Values estimated by a neural network (not simulated directly):

At the ML-r2SCAN with HSE06 band edges level, GaN(101̄0) covered by Cr₃Si (remark: this method failed a lab check) shows an n-type SBH of 0.90 eV.
According to ML-r2SCAN, quasi-harmonic to first order, AlNbO₄ (aluminum niobate) (I4₁md) has a r2SCAN-calculated average linear thermal expansivity at T = 300 K of 6.3 ×10⁻⁶ K⁻¹.